amorphous silicon magnesium oxynitride (Mg/(Si+Mg) = 0.25, N/(N+O) = 0.08) by an ML model of a learned potential -> specific mass 2.4 g/cc
amorphous Ge$_{0.5}$Te$_{0.26}$Se$_{0.24}$ by an ML model of a learned potential -> specific mass 5.0 g/cc
amorphous Si$_{0.73}$Sc$_{0.2}$Ti$_{0.07}$O$_{1.9}$ by an ML model of a learned potential -> specific mass 2.4 g/cc
amorphous Ga$_{0.04}$Si$_{0.14}$Te$_{0.19}$Se$_{0.47}$S$_{0.16}$ by an ML model of a learned potential -> specific mass 3.8 g/cc
amorphous Si$_{0.18}$Te$_{0.15}$Se$_{0.67}$ by an ML model of a learned potential -> specific mass 3.9 g/cc
amorphous La54Se46 oxynitride with 18% N by an ML model of a learned potential -> specific mass 5.2 g/cc
amorphous Al17S83 by an ML model of a learned potential -> specific mass 2.0 g/cc
amorphous silicon strontium aluminum oxynitride (Sr/(Si+Sr+Al) = 0.31, Al/(Si+Sr+Al) = 0.21, N/(N+O) = 0.08) by an ML model of a learned potential -> specific mass 3.2 g/cc
amorphous Se54Y46 oxynitride with 15% N by an ML model of a learned potential -> specific mass 4.5 g/cc
amorphous Ge$_{0.3}$As$_{0.22}$Te$_{0.48}$ by an ML model of a learned potential -> specific mass 5.2 g/cc
amorphous Si45La32Mg23 oxide by an ML model of a learned potential -> specific mass 4.1 g/cc
amorphous Ge$_{0.16}$As$_{0.11}$Te$_{0.18}$S$_{0.55}$ by an ML model of a learned potential -> specific mass 3.3 g/cc
amorphous silicon magnesium oxynitride (Mg/(Si+Mg) = 0.25, N/(N+O) = 0.28) by an ML model of a learned potential -> specific mass 2.6 g/cc
amorphous Ge$_{0.1}$As$_{0.48}$Te$_{0.42}$ by an ML model of a learned potential -> specific mass 5.1 g/cc
amorphous lanthanum silicon oxynitride (Si/(La+Si) = 0.39, N/(N+O) = 0.4) by an ML model of a learned potential -> specific mass 5.3 g/cc
amorphous Ge11Ga17Se72 by an ML model of a learned potential -> specific mass 4.3 g/cc
amorphous silicon strontium oxynitride (Sr/(Si+Sr) = 0.2, N/(N+O) = 0.21) by an ML model of a learned potential -> specific mass 2.9 g/cc
amorphous silicon tantalum oxynitride (Ta/(Si+Ta) = 0.08, N/(N+O) = 0.26) by an ML model of a learned potential -> specific mass 3.0 g/cc
amorphous Ge40Y30Al30 oxynitride with 28% N by an ML model of a learned potential -> specific mass 4.2 g/cc
amorphous silicon titanium oxynitride (Ti/(Si+Ti) = 0.24, N/(N+O) = 0.38) by an ML model of a learned potential -> specific mass 2.9 g/cc
amorphous Si21Ga18As12Se17Te32 by an ML model of a learned potential -> specific mass 4.4 g/cc
amorphous Si$_{0.67}$Y$_{0.24}$Sr$_{0.09}$O$_{1.79}$ by an ML model of a learned potential -> specific mass 3.2 g/cc
amorphous strontium silicon oxynitride (Si/(Sr+Si) = 0.4, N/(N+O) = 0.13) by an ML model of a learned potential -> specific mass 3.9 g/cc
amorphous Si$_{0.46}$Al$_{0.39}$Sr$_{0.15}$O$_{1.655}$ by an ML model of a learned potential -> specific mass 2.8 g/cc
amorphous Si$_{0.11}$Sb$_{0.02}$Te$_{0.57}$Se$_{0.3}$ by an ML model of a learned potential -> specific mass 4.9 g/cc
amorphous Al$_{0.56}$Sc$_{0.23}$Si$_{0.21}$O$_{1.605}$ by an ML model of a learned potential -> specific mass 3.0 g/cc
amorphous Ga13Se87 by an ML model of a learned potential -> specific mass 4.2 g/cc
amorphous Ta$_{0.48}$Ge$_{0.26}$Sc$_{0.14}$Al$_{0.12}$O$_{2.11}$ by an ML model of a learned potential -> specific mass 5.4 g/cc
amorphous S86Ta14 oxynitride with 33% N by an ML model of a learned potential -> specific mass 3.8 g/cc
amorphous Ge$_{0.33}$Sb$_{0.04}$S$_{0.63}$ by an ML model of a learned potential -> specific mass 2.9 g/cc
amorphous Ga$_{0.06}$Ge$_{0.13}$Te$_{0.81}$ by an ML model of a learned potential -> specific mass 5.4 g/cc
amorphous Ga90Ta5Sc5 oxynitride with 7% N by an ML model of a learned potential -> specific mass 4.6 g/cc